Estimates, from a fitted model

# ML-estimated total thermal conductivity [W/(m K)]; ML-estimated Debye temperature Θ_D [kelvins]; ML-estimated bulk modulus [GPa]
AsCeOS2 1.0, 277, 61
BaCaGe 1.1, 222, 32.3
Ce3Al0.95Ga0.05N0.95 5.0, 252, 69
Ag3P7Si 1.6, 326, 72
BiCs9Te6 0.43, 102, 12.8
Ba4ErB3O10 [Cm] 1.6, 333, 78
CoSbSc 4.6, 343, 109
Bi2Mn3O9 2.1, 391, 131
I4IrO4 1.6, 152, 23.0
Br6CdCs4 0.39, 114, 12.2
La4Sb5 2.1, 224, 64
Sr2Nb2H8S2O17 1.2, 364, 42.5
ZrNiSn0.98Ge0.02 10, 396, 125
tetragonal CdCuKTe2 [No. 139] 0.69, 157, 26.1
CrGeS3 3.6, 293, 40.3
rhombohedral La7Pd20 [No. 148] 54, 278, 120
GaNd4O9Sb 1.3, 367, 117
CdSe0.2O0.8 3.1, 270, 115
Y0.97Sc0.03VO4 9, 477, 134
BLiOSe 4.0, 272, 27.9
Na6Al4CdSe10 0.9, 205, 28.8
monoclinic EuO12P4Tl [No. 14] 2.6, 354, 55
S7SrY4 1.8, 316, 73
Ni3Sm3Sn4 10, 274, 88
LaP12Sn4 4.3, 310, 49.8
Cu3Sb2 30, 266, 88
Ca2MoHN3 5.3, 451, 93
PrNb2Sb [Fm-3m] 10, 242, 107
F9ScY2 3.9, 426, 78
ZnMoH2SeO7 1.3, 300, 33.9
Be0.02Zn0.98Se 9, 278, 65
CaF7V 1.9, 311, 26.5